- intermetallic MgAg6Zn6 in Immm: ML-DFT (r2SCAN) estimated band gap 0.00 eV
- Ni3CdC2 in P6222: ML-DFT (r2SCAN) formation energy 0.14 eV per atom
- yttrium zirconium niobium nitride YZrNbN3 in P2_1/m: ML-DFT (r2SCAN) shear modulus 141 GPa
- ZrTiCrCuS6 in P21/c: ML-hybrid DFT (HSE06) estimated band gap 0.93 eV
- Ca3Y/amorphous ZrO2 interface: ML-DFT (r2SCAN) (remark: a learned potential made the glass; this method failed a lab check) effective work function 3.54 eV
- thallium tantalum vanadium oxide TlTaV2O8 in Pnma: ML-DFT (r2SCAN) electron effective mass 2.48 electron masses
- YS2 in P21/c, (10-1) surface, from the bulk band edges: ML-DFT (r2SCAN) ionization energy 4.87 eV
- intermetallic TiRh8Sn2 in Immm: ML-hybrid DFT (HSE06) estimated band gap 0.00 eV
- Cu2HgSiTe4 (001) (I-42m) on a RbDyO2 (0001) (R-3m) substrate: ML-r2SCAN+rVV10 (remark: this method failed a lab check) work of separation 0.30 J/m²
- SiP2S in Pmmn: ML-DFT (r2SCAN) plasma frequency 1.88 eV
- zinc palladium oxide Zn15PdO16 in Cm: ML-hybrid DFT (HSE06) electronic permittivity 4.06
- RbYS2 (11-20) (R-3m) on a BP (111)A (F-43m) substrate, fit 2: ML-r2SCAN+rVV10 (remark: this method failed a lab check) work of separation 1.09 J/m²
- BaOHBr in Pnma, Ba vacancy hopping, ion charge: 2, path: the easiest: ML-r2SCAN on a learned potential's paths migration barrier 0.92 eV
- Cs2RbNa3Li3Sb3 in P-31m, (10-10) surface: ML-DFT (r2SCAN) ionization energy 2.32 eV
- In4Si in R-3m, (10-17) surface: ML-DFT (r2SCAN) surface energy 0.37 J/m²
- FrMg6PaAs6 in R-3m, temperature: 300: ML-r2SCAN+rVV10 mean lattice thermal conductivity with one isotope of each element at 300 K by the Boltzmann equation in r2SCAN 3.8 W/(m K)
- P42/mnm TaO2(100) on P21/c ZrO2(110), fit 2: ML-r2SCAN+rVV10 with HSE06 band edges (remark: this method failed a lab check) electron barrier 0.96 eV
- TiMnCaSrO6 in P2_1, at 300 K: ML-DFT (r2SCAN) isotopically pure lattice thermal conductivity 4.2 W/(m K)
- SnO2 (100) (P4_2/mnm) on a BaSnO3 (110) (Pm-3m) substrate, fit 2: ML-r2SCAN+rVV10 (remark: this method failed a lab check) work of separation 2.22 J/m²
- Au (110) (Fm-3m)/MgIn2S4 (100) (Fd-3m) interface: ML-r2SCAN+rVV10 with HSE06 band edges (remark: this method failed a lab check) electron barrier 0.46 eV
- yttrium aluminum copper silicide Y2Al6Cu7Si6 in P2/m: ML-DFT (r2SCAN) plasma frequency 3.73 eV
- As21Ge49Te30 glass: ML-r2SCAN with HSE06's shift (remark: a learned potential made the glass; this method failed a lab check) estimated Tauc gap 0.36 eV
- CuZn (110) on top of CaSnO3 (001): ML-r2SCAN+rVV10 with HSE06 band edges electron barrier 0.75 eV
- barium zirconium tungsten nitride BaZrWN4 in P2_1/m: ML-hybrid DFT (HSE06) estimated band gap 2.97 eV